{"compound": "BiNi2ZrBAs", "space_group": "P-6m2, hexagonal", "method": "ML-PBEsol", "estimated energy gap [eV]": 0.00}
{"compound": "monolayer InSe contacted by Rh(100)", "method": "ML-r2SCAN+rVV10 with HSE06 band edges", "remark": "this method failed a lab check", "electron injection barrier [eV]": 0.70}
{"compound": "CsP4O6Br", "space_group": "Pnma, orthorhombic", "method": "ML-r2SCAN+rVV10", "ΔE_f [eV atom⁻¹]": -1.85}
{"compound": "MoP/AlGaN2(10-10) Schottky contact", "method": "ML-r2SCAN with HSE06 band edges", "remark": "this method failed a lab check", "electron injection barrier [eV]": 1.42}